Estimates, from a fitted model

ML-estimated hardness [HV]:
Sr3Se4 = 194
NaLaAlH7 = 387
FeZrYbO5 = 990
YRh3B0.6C0.4 = 681
NiRe2Ge5 = 671
GePt6W6 = 922
Eu2CuS3 = 261
LiRh2Nb = 637
HfTaIr = 1009
Rh4Al = 334
Ca2.2Ni2Sn0.8 = 360
Hf2Pt = 649
FeNbTiZrHfC5 [Fm-3m, no. 225] = 2343
Gd5Si1.2Ge2.8 = 420
Er10RhAl3 = 295
SbTe0.96AuSe0.04 = 253
Zn0.6TeHg0.4 = 85
MgSb = 193
Al0.14In0.86N = 897
Ru3Sc [Pm-3m, no. 221] = 308
Cu3MoNd [P6_3/mmc, no. 194] = 413
Pt3.9Rh2.1 = 84
TeRh4 = 314
EuIr2 = 378